We used a machine-learned model to estimate what the named method would give for every value below; these are not calculations or measurements. Some random noise has been added.

The ML-estimated r2SCAN+rVV10 prediction for the work of separation after relaxation of titanium nitride (001) on Ti-terminated Ti<sub>2</sub>AlC (0001) (211 MAX structure) with Al at a coverage of 0.59 ML between them (remark: this method has passed no lab check, and failed one on pairs that react) is 1.42 J m⁻².
Evaluating the relaxed separation energy per unit area for nickel (111) on silicon nitride (0001) (α-silicon nitride structure) with O at 0.11 monolayer coverage between them (remark: this method failed its lab check) with ML-estimated r2SCAN+rVV10 gives 2.13 J m⁻².
ML-estimated DFT-r2SCAN | silver (001) bonded to indium oxide (0001) (corundum structure) with Al at 0.60 monolayer coverage in between (remark: not checked against measurements) | separation energy per unit area (after relaxation, impurity kept on the side that minimizes the energy) | 1.28 J m⁻²
Result for the gold (111)/niobium carbide (110) (rock salt structure) interface with 7.1e14 atoms/cm² of F (remark: this method has passed no lab check, and failed one on pairs that react), ML-estimated r2SCAN+rVV10 level, relaxed film-substrate work of separation: 0.4 J m⁻².
ML-estimated DFT-r2SCAN predicts the relaxed work of adhesion for a film of gold (001) on nickel germanide (011) (MnP structure) with 7.5e14 Si atoms per square centimetre at the interface (remark: not checked against measurements) to be 1.8 J m⁻².
According to ML-estimated r2SCAN+rVV10, the relaxed work of separation for VSi-terminated trivanadium silicide (001) (A15 structure) coated with nickel monoaluminide (110), with 5.4 N atoms per square nanometre at the boundary (remark: this method has passed no lab check, and failed one on pairs that react) equals 2.9 J m⁻².
For the relaxed work of separation of titanium nitride (001) deposited over 6.6 F atoms per square nanometre on palladium silicide (11-21) (Fe2P structure) (remark: not checked against measurements), ML-estimated DFT-r2SCAN yields 0.32 J m⁻².
The ML-estimated r2SCAN+rVV10 prediction for the interfacial work of separation (both surfaces relaxed, impurity retained by the one that binds it more strongly) of palladium (001) on yttrium oxyfluoride (0001) (rhombohedral oxyfluoride structure) with 4.0 Al atoms per square nanometre where the two meet (remark: this method failed a lab check: a work of adhesion's change between two substrates) is 0.8 J m⁻².
For the relaxed interfacial work of separation of the nickel (001)/zirconia (101) (tetragonal zirconia structure) interface with 9.9 atoms of N per square nanometre (remark: not checked against measurements), ML-estimated DFT-r2SCAN yields 0.1 J m⁻².
